Rough figures, taken from calculations and perturbed at random

| crystal | space group | system | method | 0/-1 thermodynamic level below the CBM [eV] |
|---|---|---|---|---|
| monoclinic ZrO2 | P21/c | Cl atom occupying an O site paired with La substituting for Zr | approximate HSE06 | 0.08 |